formula	symmetry	functional	formation energy [eV/atom]
BP	F-43m	ML-HSEsol	-0.5
BaZrIr₄Si₄	P4/mmm	ML-r²SCAN	-1.0